Approximate values: calculated results with some random noise added.

The approximate HSE06 functional places the E(+1/0) - E_VBM for La on Hf's site next to Zr on Hf's site in monoclinic HfO2 (P21/c) at about 0.47 eV.
For Al0.25Ga0.75As on (001) GaAs with C substitution for As at the interface (incorporated dose: 1.56x10^14 at/cm2), the segregation energy E_seg from the Al0.25Ga0.75As interior expected from approximate HSE06 is -0.04 eV.
This section concerns Cr migration by the vacancy mechanism in Rh (Fm-3m, fcc, on Rh's site, paired with a vacancy of Rh), whose vacancy formation energy (VFE) in approximate r2SCAN is 1.54 eV.
The approximate r²SCAN (Ansatz, on VASP's structure, cells: 2, spin orbit: False) prediction for the energy of segregation from the bulk of sample 4 of Si0.5Ge0.5 contacted by amorphous Ti0.33(Si,Ge)0.67 with the Si atom at site 1 of plane 2 (adjacent to 1 Ge and 3 Si) replaced by In is -1.2 eV.
Applied to the GeSn (Sn content 6.25%)/ZnSSe (Se content 93.75%) heterojunction, strained to Ge (110) (remark: this method failed a lab check: barrier for electrons), approximate HSE06 with spin–orbit coupling gives the conduction band offset (ZnS0.0625Se0.9375 relative to Ge0.9375Sn0.0625) as about 0.16 eV.
In this work, the pairing energy (Ge(Y)⁻¹ + Zr(Y)⁺¹ ⇌ (Ge(Y)–Zr(Y))⁰, energy released on pairing) for Ge on Y's site next to Zr on Y's site in cubic Y2O3 (Ia-3) at the approximate r2SCAN level is about 0.63 eV.
With approximate r²SCAN+rVV10 with HSE06 band edges, the conduction band offset (SiS2 relative to ZnSnF6) for an orthorhombic SiS2(100)/rhombohedral ZnSnF6(01-12) heterostructure is 2.1 eV.
With exchange and correlation described by approximate r2SCAN, the segregation energy from bulk Si for interfacial O_i in Si0.75Ge0.25/Si(110) (incorporated dose: 0.6x10^14 at/cm2) (remark: the alloy is an ordered stand-in) is about -0.08 eV.
For a film of WSi2 on CdS(000-1) (remark: this method failed a lab check: a barrier's change between two contacts on one III–V crystal; this method failed a lab check: a barrier's change between two nitrides or other such compounds on Si or Ge), the electron barrier height expected from approximate r²SCAN with HSE06 band edges is -0.2 eV.
Method: approximate r²SCAN+rVV10 with HSE06 band edges; property: electron barrier height; structure: the orthorhombic AuSn4(001)/monoclinic AlGa3N4(010) [wurtzite (11-20)] contact (remark: this method failed a lab check: a barrier's change between two metals on one substrate); value: 1.04 eV.
For the ΔE (main interface site → interfacial interstitial site) of Na_i at the Ge/Si(110) heterointerface (incorporated dose: 1.59x10^14 at/cm2), approximate r2SCAN yields about 0.03 eV.
Going by approximate HSE06, the energy barrier for three-dimensional migration for interstitial Ni (Ni(i)) diffusion in yttrium oxide (Ia-3, bixbyite, q=0) should be about 1.4 eV.
Estimated energy barrier for three-dimensional migration for Mg migration by the interstitial mechanism in InP (F-43m, zinc-blende, charge +2) (approximate HSE06): 1.25 eV.
Here the E(-2/-4) - E_VBM for Mg on Al's site next to Si on Al's site in α-Al2O3 (R-3c) (remark: some electrons of Mg_Al–Si_Al(-4) may be the host's own) is given by approximate PBE0 as about 8.41 eV.
With the approximate HSE06 functional, the pairing energy (neutral pair from neutral constituents, energy released on pairing) for the N–Ge complex (N(i)–Ge(Al)) in 2H-aluminum nitride works out to about 3.31 eV.
For the migration energy for two-dimensional diffusion in the (0 0 1) plane of diffusion of the In(Al)-V(Al) complex in aluminum nitride (P63mc, wurtzite, q=-3), approximate r2SCAN yields about 2.70 eV.
System: Ba in Pd at 850 K; functional: approximate r2SCAN; Gibbs free energy of grain boundary segregation: about -1.41 eV.
Question: For interstitial Pt (Pt(i)) diffusion in germanium dioxide (P3121, α-quartz, q=+2), what is the upper limit on E_mig for 3D diffusion in approximate r2SCAN? Answer: about 2.08 eV.
